Surrogate-model predictions

crystal, symmetry, system, functional, result
α-quartz SiO2, -, single O vacancy and substitutional Fe on the Si site on neighbouring sites, surrogate HSE06, binding energy (positive if they attract) (Fe_Si(0) + v_O(0) → Fe_Si–v_O(0)) 2.42 eV
zinc-blende GaAs, F-43m, nearest-neighbor pair of N replacing an As atom and Ge at a Ga site, ML-predicted HSE06, pair binding energy at total charge 0 0.06 eV
diamond-cubic Ge, -, substitutional Zn on the Ge site and Zn on the Ge sublattice on neighbouring sites, ML-HSE06, "energy lowering upon pairing, Zn_Ge(-2) + Zn_Ge(-2) + 3 h⁺ → Zn_Ge–Zn_Ge(-1) -0.11 eV"
o-HfO2, Pca21, "complex of Na replacing a Hf atom and an extra, interstitial H atom", estimated HSE06, binding energy of the -2 complex 1.16 eV
4H-SiC, -, vacancy on the Si site beside Zn replacing a Si atom, ML-predicted HSE06, binding energy of the complex formed via Zn_Si(0) + v_Si(0) → Zn_Si–v_Si(0) 0.94 eV
wurtzite AlN, -, P_N-Ni_i pair, estimated HSE06, pair binding energy at total charge +1 0.45 eV
zinc-blende BAs, -, N_As substitutional defect adjacent to an interstitial N atom, ML-predicted HSE06, pair binding energy (N_As(0) + N_i(+1) → N_As–N_i(+1)) 1.57 eV
silicon, -, 1NN complex of the Cl interstitial with substitutional Ga on the Si site, estimated HSE06, "binding energy, neutral complex from neutral partners 1.84 eV"